Estimates, from a fitted model

Columns: ML-estimated band gap energy [eV]; ML-estimated electronic permittivity
BeAg2GeIr2S7, 1.55 8
Mn0.9Zn0.1Ga2Se4 (manganese zinc gallium selenide), 2.53 6.5
Tl2GeSb0.24Te2.76, 0.54 15
CaMgSnSe4 (calcium magnesium tin selenide), 1.84 5.7
LuTlAs2S6, 1.94 6.5
Ge0.86TeS0.14, 0.88 19
Ag3SBr0.13F0.87, 1.29 5.8
Ge0.85Sn0.15O2, 4.34 3.7